Estimated by a model fitted to DFT

Compound	Space group	Case	Theory	Remark	Result
GaN	-	W_Ga-Li_i	ML-hybrid DFT (HSE06)	-	binding energy for (W_Ga-Li_i)^× formed from W_Ga^× + Li_i^• + e⁻ (> 0 is attractive) 0.5 eV
3C-SiC	F-43m	Be on Si's site next to interstitial Ni	ML-estimated hybrid DFT (HSE06)	shallow levels aren't counted	E(-/0) - E_VBM 1.48 eV
monoclinic HfO2	P2_1/c	Sn_Hf-H_i	surrogate hybrid DFT (HSE06)	-	binding energy for (Sn_Hf-H_i)′′′ formed from Sn_Hf′′ + H_i′ (> 0 is attractive) -0.14 eV
α-Al2O3	R-3c	Ge on Al's site next to Mo on Al's site	surrogate hybrid DFT (HSE06)	-	binding energy for (Ge_Al-Mo_Al)^•• formed from Ge_Al^• + Mo_Al^• (> 0 is attractive) -0.35 eV
alpha-quartz SiO2	P3221	Nb on Si's site next to interstitial O	estimated hybrid DFT (HSE06)	shallow levels aren't counted	E(3-/2-) - E_VBM 7.62 eV